These calculated values have been blurred a little, so none is exact

{"formula": "alpha-Al2O3", "sg": "R-3c", "case": "La_Al substitution beside carbon replacing an oxygen atom", "xc": "approximate HSE06", "remark": "the host may rearrange around C_O–La_Al(+2)", "E_C − ε(+2/0) [eV]": 4.4}
{"formula": "w-AlN", "case": "nearest-neighbour configuration of one O atom in place of a host N atom and the Ti_Al substitutional defect", "xc": "approximate HSE06", "remark": "at or just beyond a band edge in HSE06", "transition level below conduction band (-1/-2) [eV]": 0.1}